ML-r²SCAN gives Hf3Ni2Ir in Cmmm, orthorhombic a phonon-limited resistivity at 300 K of 42.4 μΩ cm.
an ML model of a dielectric-dependent hybrid with spin–orbit coupling gives the interface of BaSnO3 with SrHfxTi1−xO3 (x = 0.25) on a (001) Y0.5Bi0.5ScO3 substrate (remark: this method failed a lab check) a hole barrier from the first layer into the second of -0.69 eV.
ML-r2SCAN+rVV10 gives BaAg2SnSb2 in P-3m1 a shear modulus of 22.5 GPa.
an ML model of a dielectric-dependent hybrid with spin–orbit coupling gives the interface of NaNbO3 with SrSnO3 on a (001) PrScO3 substrate (remark: this method failed a lab check) an electron barrier from the first layer into the second of 0.51 eV.